Machine-learning estimates, not calculations

* crystalline InGaZnO4, with Ga and Zn ordered in rows, Ba interstitial carrying total charge +2: ML-HSE06 migration barrier 1.34 eV
* SiGe (space group F-43m), C_int in charge state +2, ordered zinc-blende: ML-r2SCAN long-range migration barrier 0.93 eV
* GaN (space group P63mc), O(i) with charge +2, wurtzite: ML-HSE06 long-range migration barrier 2.24 eV
* ZrO2, Mo_i [+4], tetragonal: ML-r2SCAN long-range migration barrier 1.99 eV